# Values estimated by a neural network for known or invented materials (not simulated directly)

Q: What does ML-r²SCAN+rVV10 give for Bi1 Ca2 O1 Sb1 Sr2 (space group I4mm)?
A: The hole effective mass is 0.32 m0.

Q: What does ML-r²SCAN+rVV10 give for InTeBrCl4 (space group P21)?
A: The hole effective mass is 4 m0.

Q: What does ML-r²SCAN+rVV10 give for Cs3RbTl4Ge4Cl16 (space group I4mm)?
A: The hole effective mass is 0.27 m0.

Q: What does ML-r²SCAN+rVV10 give for F5 Sc1 (space group C2/c)?
A: The hole effective mass is 6 m0.

Task: estimate the ML-r²SCAN+rVV10, without spin-orbit coupling, averaged at 300 K, over all directions result for O6 Sc2 Sr3 (space group I4/mmm).
Answer: average hole effective mass 1.4 m0

Task: estimate the ML-r²SCAN+rVV10 result for Br1 Mn1 S2 Y1 (space group P-1).
Answer: hole effective mass 3 m0

Task: estimate the ML-r2SCAN result for Bi4V2O11 (space group P-1).
Answer: hole effective mass 4 m0

Q: What does ML-r²SCAN+U give for Ba1 Fe1 O6 Si2 (space group C2/c)?
A: The hole effective mass is 27 m0.

Task: estimate the ML-r2SCAN result for BaAlO2(O2) (space group P21/c).
Answer: hole effective mass 7 m0

Q: What does ML-r²SCAN+U give for O6 Se1 Y2 (space group I4<sub>1</sub>/acd)?
A: The hole effective mass is 2.5 m0.

Q: What does ML-r2SCAN give for C1 Cl1 N2 Y1 (space group P-1)?
A: The hole effective mass is 2.0 m0.

Q: What does ML-r²SCAN+rVV10 give for C6H12N2O3 (space group C222)?
A: The hole effective mass is 7 m0.

Q: What does ML-r²SCAN+rVV10 give for Ba2 S5 Te1 Zn1 (space group Cmc2<sub>1</sub>)?
A: The hole effective mass is 0.7 m0.

Q: What does ML-r²SCAN+rVV10 give for Cs3 O8 Pu1 Y3 (space group R-3m)?
A: The hole effective mass is 7 m0.

Task: estimate the ML-r²SCAN+U result for Co1 O6 Sb1 Ti1 (space group P2<sub>1</sub>/m).
Answer: hole effective mass 3.0 m0

Q: What does ML-r²SCAN+rVV10 give for Al1 Cs1 S1 Te2 (space group I-43m)?
A: The hole effective mass is 1.1 m0.

Q: What does ML-r2SCAN give for Sr2Cu3O4Cl2 (space group I4/mmm)?
A: The hole effective mass is 1.0 m0.

Q: What does ML-r2SCAN give for La2 N2 S1 (space group C2/c)?
A: The hole effective mass is 0.9 m0.

Task: estimate the ML-r²SCAN+rVV10 result for Br1 H4 N1 (space group P4/nmm).
Answer: hole effective mass 2.3 m0

Q: What does ML-r²SCAN+U give for Cr1 Mg14 O16 V1 (space group P4/mmm)?
A: The hole effective mass is 10 m0.

Task: estimate the ML-r²SCAN+rVV10 result for Ag1 P4 Rb1 Sc2 Se12 (space group Pc).
Answer: hole effective mass 2.7 m0

Task: estimate the ML-r²SCAN+rVV10 result for Mg5OS4 (space group R-3m).
Answer: hole effective mass 1.2 m0

Q: What does ML-r²SCAN+rVV10 give for ZnCd4S5 (space group I-4)?
A: The hole effective mass is 0.9 m0.

Q: What does ML-r²SCAN+rVV10 give for Ge2 Na3 Pa1 Se6 (space group C2/m)?
A: The hole effective mass is 0.8 m0.

Task: estimate the ML-r2SCAN result for Al4 Ba1 Ca1 O8 (space group P-31m).
Answer: hole effective mass 4 m0

Q: What does ML-r²SCAN+U give for Ni2 O3 Sb1 (space group P-1)?
A: The hole effective mass is 1.8 m0.

Q: What does ML-r2SCAN give for Ba1 Ce1 O8 P2 (space group I-4m2)?
A: The hole effective mass is 4 m0.

Task: estimate the ML-r²SCAN+rVV10 result for I6 Na2 Pb1 (space group P-31m).
Answer: hole effective mass 1.6 m0

Task: estimate the ML-r²SCAN+rVV10 result for H<sub>9</sub>WC<sub>4</sub>S<sub>2</sub>Cl<sub>4</sub>O<sub>3</sub> (space group C2/m).
Answer: hole effective mass 14 m0

Task: estimate the ML-r²SCAN+rVV10 result for Rb2Y2ZrS3O3 (space group Pmn21).
Answer: hole effective mass 1.1 m0

Q: What does ML-r²SCAN+rVV10 give for Br1 Cl3 Zn2 (space group Pmm2)?
A: The hole effective mass is 1.3 m0.

Task: estimate the ML-r2SCAN result for Ca1 F4 Hg3 (space group P3m1).
Answer: hole effective mass 1.2 m0